Neural-network predictions for known or invented materials

With ML-r2SCAN+rVV10, we obtain for the (112) facet of PdPt4S5 (P42/mmc) an ionization energy of 5.70 eV.
Calculations on the (010) facet of YAlSe3 (Cmcm) with ML-r2SCAN+rVV10 yield an ionization energy of 6.21 eV.
With ML-r2SCAN+D4, we obtain for the (001) facet of BiHgO2Cl (P21/m) an ionization energy of 6.95 eV.
Calculations on the (0001) surface of SrPt4P6 (R-3) with ML-r2SCAN meta-GGA yield an ionization energy of 3.45 eV.
With ML-r2SCAN meta-GGA, we obtain for the (010) facet of CdCo3O4 (Pmn21) an ionization energy of 4.61 eV.
With ML-r2SCAN meta-GGA, we obtain for the (010) surface of K2Pb2Co2O7 (P-1) an ionization energy of 4.03 eV.
With ML-r2SCAN+rVV10, we obtain for the (10-14) facet of As2Te2S (R-3m) an ionization energy of 5.05 eV.
With ML-r2SCAN meta-GGA, we obtain for the (20-1) facet of Na2TiMoO6 (C2) an ionization energy of 6.27 eV.
Calculations on the (100) facet of Li3Cd4NbS8 (P-4) with ML-r2SCAN meta-GGA yield an ionization energy of 6.01 eV.
With ML-r2SCAN meta-GGA, we obtain for the (101) facet of Rb3Ta(F2)4 (I-42m) an ionization energy of 6.81 eV.
Calculations on the (110) facet of Mg2VO3 (I4/mmm) with ML-r2SCAN meta-GGA yield an ionization energy of 1.85 eV.
Calculations on the (30-31) facet of AgZnGaF6 (P-31c) with ML-r2SCAN meta-GGA yield an ionization energy of 6.85 eV.